Output of a DFT surrogate for known or invented materials:

Formula	Space group	Functional	Remark	Result
ordered Ba$_{0.25}$Sr$_{0.75}$Al$_2$	R3m	ML-r²SCAN	-	ε$_2$^inter(5 eV) 4.62
Sc3Pt2NiIn3	P-62m	ML-r²SCAN	-	density of states at the Fermi level with spin-orbit coupling 0.71 per eV per atom
sodium chloride (100) deposited on zinc telluride (100), fit 2	-	ML-r2SCAN+rVV10 with HSE06 band edges	-	conduction-band edge of the film above that of the substrate 0.99 eV
LaNi$_5$N$_3$	Cmcm	ML-r²SCAN	-	elastic modulus c$_{13}$ 130 GPa
amorphous Si78La22 oxynitride with 64% N	-	ML-r2SCAN with HSE06's shift	a learned potential made the glass; this method failed a lab check	index of refraction (n) for 633 nm light 1.989
HoPtPb	F-43m	ML-r²SCAN	-	spectral reflectance R(λ) at 633 nm 42.4 %
indium phosphide (110) on lanthanum scandate (100)	-	ML-r2SCAN+rVV10	-	shortest interatomic distance across the interface 2.14 angstrom
TaMnNiZn	F-43m	ML-r²SCAN	-	mean-field transition temperature T$_{MF}$ 655 K